Surrogate-model predictions

formula & method & remark & work of separation [J/m²] \\
\hline
orthorhombic NbB(001) on cubic TmAu(111) & ML-r2SCAN+rVV10 & - & 3.1 \\
Sc(0001) on CaTiO3(001) (orthorhombic perovskite structure) & ML-r2SCAN+rVV10 & this method failed a lab check: a work of adhesion's change between two substrates & 2.6 \\
orthorhombic CaAg(111) on orthorhombic Mo$_{2}$C(111) & ML-r2SCAN+rVV10 & - & 2.4 \\
hexagonal Ti(10$\bar{1}$1) on 4H SiC(0001)B & ML-r2SCAN+rVV10 & this method failed a lab check: work of separation & 6 \\
monoclinic Pt$_{5}$Se$_{4}$(001) on fcc Ni(110) & ML-r2SCAN+rVV10 & - & 2.3 \\
cubic Mg$_{2}$Ge(110) on orthorhombic CaTiO$_{3}$(100) & ML-r2SCAN+rVV10 & - & 1.2 \\
Fm-3m Cu(111) on P3121 B2O3(01-11) & ML-r2SCAN+rVV10 & this method failed a lab check: work of separation & 0.4 \\
cubic PtP$_{2}$(100) on rocksaline MgMoN$_{2}$(10$\bar{1}$2) & ML-r2SCAN+rVV10 & - & 2.1 \\
orthorhombic AuSn$_{4}$(010) on half-Heusler YPtSb(100) & ML-r2SCAN+rVV10 & this method failed a lab check: work of separation & 1.7 \\
tetragonal TaAs(103) on hexagonal Ti(10$\bar{1}$0) & ML-r2SCAN+rVV10 & - & 3.7 \\
hexagonal Mg(0001) on hexagonal Ta$_{3}$AlC$_{2}$(0001) & ML-r2SCAN+rVV10 & - & 3.4 \\
cubic TaC(100) on half-Heusler YPtSb(110) & ML-r2SCAN+rVV10 & this method failed a lab check: work of separation & 1.6 \\